Estimates from a network trained on simulations for possibly hypothetical materials (not first-principles results).

When Cs4Cu3Te4PS6 (Pmc21) is calculated with ML-r2SCAN, the mean lattice thermal conductivity with one isotope of each element at 300 K by the Boltzmann equation in r2SCAN is 0.33 W/(m K).

When hatchite (PbAgTlAs2S5) (temp. 300 K) is calculated with ML-r2SCAN, the isotopically pure lattice thermal conductivity is 0.41 W/(m K).